Machine-learning estimates, not calculations

compound, symmetry, case, functional, result
cubic yttrium oxide, -, silicon-for-oxygen substitution paired with a nitrogen-for-oxygen substitution, estimated HSE06, "binding energy ((N(O)-Si(O))⁵⁺ formed from N(O)⁻ + Si(O)⁶⁺, > 0 is attractive) 3.51 eV"
beta-Si3N4, P63/m, O on N's site next to interstitial Na, ML-HSE06, "binding energy (neutral defects, > 0 is attractive) 2.89 eV"
HfZrO4, Pc, "Cu on Hf's site next to Y on Hf's site, an ordered alloy", estimated HSE06, "binding energy (E_F at midgap, > 0 is attractive) -0.1 eV"
4H-silicon carbide, -, interstitial nitrogen paired with a zinc-for-carbon substitution, ML-HSE06, "binding energy (neutral defects, > 0 is attractive) 1.9 eV"
cubic Sc2O3, Ia-3, B on Sc's site next to Sr on Sc's site, ML-HSE06, "binding energy (neutral defects, > 0 is attractive) 1.2 eV"
m-hafnium oxide, -, hafnium vacancy defect paired with an yttrium-for-hafnium substitution, estimated HSE06, "binding energy ((Y(Hf)-v(Hf))⁻ formed from Y(Hf)⁻ + v(Hf)⁰, > 0 is attractive) 0.32 eV"
corundum (alumina), -, interstitial fluorine paired with a carbon-for-oxygen substitution, ML-predicted HSE06, "binding energy ((C(O)-F(i))⁺ formed from C(O)²⁺ + F(i)⁻, > 0 is attractive) 3.1 eV"
InP (indium phosphide), -, arsenic-for-indium substitution paired with a silver-for-indium substitution, estimated HSE06, "binding energy (neutral defects, > 0 is attractive) 1.98 eV"
2H-tungsten disulfide, -, interstitial cobalt paired with a niobium-for-tungsten substitution, estimated HSE06, "binding energy (E_F at midgap, > 0 is attractive) 0.59 eV"
InGaZnO4, P2/m, "As on O's site next to Sc on In's site, an ordered alloy", ML-predicted HSE06, "binding energy ((As(O)-Sc(In))⁵⁺ formed from As(O)⁵⁺ + Sc(In)⁰, > 0 is attractive) 0.32 eV"
zinc-blende AlAs, F-43m, Br on As's site next to I on As's site, estimated HSE06, "binding energy ((Br(As)-I(As))²⁺ formed from Br(As)⁰ + I(As)²⁺, > 0 is attractive) 0.3 eV"
cubic diamond (carbon), -, interstitial iron paired with titanium on a lattice site, ML-predicted HSE06, "binding energy ((Ti(C)-Fe(i))⁻ formed from Ti(C)⁰ + Fe(i)⁻, > 0 is attractive) 2 eV"
Ge (germanium), -, interstitial iron paired with bismuth on a lattice site, ML-estimated HSE06, "binding energy ((Bi(Ge)-Fe(i))⁺ formed from Bi(Ge)⁺ + Fe(i)⁰, > 0 is attractive) 0.05 eV"
cubic indium oxide, -, interstitial vanadium paired with a carbon-for-oxygen substitution, ML-estimated HSE06, "binding energy (E_F at midgap, > 0 is attractive) -2.95 eV"
zircon-type ZrSiO4, -, silicon vacancy defect paired with a carbon-for-zirconium substitution, surrogate HSE06, "binding energy (E_F at midgap, > 0 is attractive) 1.4 eV"
rutile titanium dioxide, P4_2/mnm, hafnium-for-titanium substitution paired with a carbon-for-oxygen substitution, ML-predicted HSE06, "binding energy (neutral defects, > 0 is attractive) -0.15 eV"